Estimates, from a fitted model

Columns: ML-estimated high-frequency dielectric constant; ML-estimated Debye temperature θ_D [K]; ML-estimated heat conductivity [W/(m K)]
GeGaO3, 3.67 492 18
Ga0.448Al0.192Fe0.13B0.23N, 4.67 652 8
Si3O4, 3.36 598 8
P2PbS6, 6.3 208 1.3
ClZn, 3.75 183 2.8
CrF6, 2.68 226 1.6
Ba3Ti2O7, 4.36 374 1.6
I4/mcm NaP3, 6.6 283 2.9
V2Fe2O7, 6.6 494 4.7
Al0.14B0.86N, 3.95 1236 37
Fe0.87Cu0.13Cr2S4, 12.0 379 2.8
F-43m ClO, 2.79 143 2.6
CaTi4Ni3O12, 5.6 658 2.9
GeOs, 23.4 282 6.1
Ba2Mg2B12O22, 2.73 524 3.9
Na2PbO3, 4.01 351 2.9
Al0.9In0.1N, 4.34 820 19
Mg1.6In0.4Si, 15.9 447 4.1
SiH4, 2.37 221 6.9
P42nm LiMnGeO6, 5.5 503 4.7
AuI3, 10.7 104 0.71
Dy1.8Sc0.2Mn2O7, 6.1 542 3.3
Cr2Ta6Ga9Se6N17, 7.1 360 4.1
PtBr2, 5.9 123 3.8